Estimates for ideal, clean interfaces

When a Pd(111) coating on LaOCl(001) (matlockite type) is calculated with ML-estimated r²SCAN+rVV10 (remark: this method failed a lab check: a work of adhesion's change between two substrates), the ideal work of separation is 0.72 J m-2.
When BaPd(111) covered by IrGe(001) is calculated with ML-estimated r²SCAN+rVV10, the ideal work of separation is 1.97 J m-2.
We ran ML-estimated r²SCAN+rVV10 on P-3m1 Mg3Sb2(0001) on F-43m ZnSe(110) and found that its ideal work of separation is 0.71 J m-2.
We ran ML-estimated r²SCAN+rVV10 on P63/mcm Zr5Si3(10-10) on Pm-3m ZrRu(100) and found that its ideal work of separation is 4.88 J m-2.
When SrTiO3(100) covered by RuO2(110) is calculated with ML-estimated r²SCAN+rVV10 (remark: this method failed a lab check: work of separation), the ideal work of separation is 1.58 J m-2.
When Li(110) on TaN-ended Ta2N(10−11) (ε-Fe2N structure) is calculated with ML-estimated r²SCAN+rVV10 (remark: this method has passed no lab check, and failed one on pairs that react), the ideal work of separation is 2.13 J m-2.
We ran ML-estimated r²SCAN+rVV10 on Al(111) on Na2O(111) (antifluorite structure) (remark: this method failed a lab check: a work of adhesion's change between two substrates) and found that its ideal work of separation is 0.39 J m-2.
When TaIr3(111) covered by fcc Co(100) is calculated with ML-estimated r²SCAN+rVV10, the ideal work of separation is 4.56 J m-2.
We ran ML-estimated r²SCAN+rVV10 on Pm-3n Nb3Ge(110) on P63/mmc Re(0001) and found that its ideal work of separation is 4.76 J m-2.
When CuInSe2(110) covered by LiAlSi(110) is calculated with ML-estimated r²SCAN+rVV10, the ideal work of separation is 1.57 J m-2.
When ThS2(100) covered by GdSb(100) is calculated with ML-estimated r²SCAN+rVV10 (remark: this method failed a lab check: work of separation), the ideal work of separation is 1.26 J m-2.
We ran ML-estimated r²SCAN+rVV10 on LaYO3(001) covered by SrBiO3(010) and found that its ideal work of separation is 1.78 J m-2.
When P212121 ZnO2H2(001) on P42/mcm AgTaF6(001) is calculated with ML-estimated r²SCAN+rVV10, the ideal work of separation is 0.7 J m-2.
We ran ML-estimated r²SCAN+rVV10 on Pm-3m ZrRu(100) on P63/mmc CuScO2(10-10) (remark: this method failed a lab check: work of separation) and found that its ideal work of separation is 2.53 J m-2.
We ran ML-estimated r²SCAN+rVV10 on Li2Se(110) covered by LaMg2(100) (remark: this method failed a lab check: work of separation) and found that its ideal work of separation is 0.74 J m-2.
We ran ML-estimated r²SCAN+rVV10 on BaAu2O4(112) covered by Ni3C(10-14) (remark: this method failed a lab check: work of separation) and found that its ideal work of separation is 3.63 J m-2.
We ran ML-estimated r²SCAN+rVV10 on P63/mmc Ti3Al(0001) on Im-3m V(110) and found that its ideal work of separation is 4.75 J m-2.
When LiPd(10-11) covered by Pd2Si(0001) is calculated with ML-estimated r²SCAN+rVV10, the ideal work of separation is 2.62 J m-2.
When Pnma Ni2Ge(100) on C2/m TaSb2(10-1) is calculated with ML-estimated r²SCAN+rVV10, the ideal work of separation is 1.65 J m-2.
We ran ML-estimated r²SCAN+rVV10 on MgIn2S4(100) covered by Bi4Ge3O12(100) and found that its ideal work of separation is 0.85 J m-2.
We ran ML-estimated r²SCAN+rVV10 on Ir(110) covered by Pd(111) and found that its ideal work of separation is 4.41 J m-2.
We ran ML-estimated r²SCAN+rVV10 on MgF2(100) covered by HfGe2(001) (remark: this method failed a lab check: work of separation) and found that its ideal work of separation is 0.5 J m-2.
We ran ML-estimated r²SCAN+rVV10 on Cu6Sn5(100) covered by Co2FeAl(110) and found that its ideal work of separation is 2.78 J m-2.
We ran ML-estimated r²SCAN+rVV10 on Sr4P2O(110) covered by TmAu(111) (remark: this method failed a lab check: work of separation) and found that its ideal work of separation is 1.4 J m-2.